Neural-network predictions

β-(AlxGa1−x)2O3 (x = 0.75)–β-Ga2O3 heterointerface on β-AlGaO3(−201) by an ML model of a dielectric-dependent hybrid + SOC (remark: this method failed a lab check) → VBO (first layer − the second layer) -0.41 eV
PbZr0.25Ge0.75O3/PbZrO3 on KNbO3(001) by an ML model of a dielectric-dependent hybrid + SOC (remark: this method failed a lab check) → VBO (first layer − the second layer) -0.09 eV